La6Co6GeSb3Se5 in F-43m / ML-r²SCAN+rVV10 / plasma frequency: 1.48 eV
Mn6ScRu5 in P6mm / ML-DFT-r2SCAN / plasma frequency: 2.33 eV